compound  symmetry  theory  result
La₂Ag₆Si  Immm, orthorhombic  ML-DFT (r2SCAN)  smallest principal Drude plasma energy ħω_p 2.74 eV
YPt₇Ga₂  I4/mmm, tetragonal  ML-DFT (r2SCAN)  ε″ (interband, 2 eV) 27.2
RaNa₂SrZr₂F₁₄  P2₁/m, monoclinic  ML-DFT (r2SCAN)  energy separation ΔE to the next valence band 0.000 eV
NbCr₂CSO₄  Pmmm, orthorhombic  ML-DFT (r2SCAN)  vm 3.95 km/s
NaBeSb  P4/nmm, tetragonal  ML-r²SCAN+SOC  SOC-induced spin-splitting parameter α (conduction band) 0.0000 eV Å
BaHgZrSe4  Ama2  ML-r²SCAN+SOC  k-linear spin-splitting coefficient of the valence band 0.1257 eV Å
YHfSc₄Sn₄  Cm, monoclinic  ML-DFT (r2SCAN)  bandwidth of hyperbolic dispersion 0.000 eV
cubic SiGe (110)/cubic Li₂S (110) junction  -  ML-r²SCAN+rVV10 with HSE06 band edges  conduction band offset (film relative to the substrate) -0.36 eV
CsLi₄GdF₈  P-1, triclinic  ML-DFT (r2SCAN)  predicted smallest valence-to-conduction band separation at the same k-point 6.43 eV
NiRh6Ga5  Immm  ML-DFT (r2SCAN)  cell volume per atom 13.3 A^3/atom
Fe₃CoNi₂Ge₄  Pmma, orthorhombic  ML-DFT (r2SCAN)  √⟨v_F²⟩ 2.97 ×10⁵ m/s
Sr₂AuBe₃  Fmmm, orthorhombic  ML-DFT (r2SCAN)  predicted Eg^SOC 0.01 eV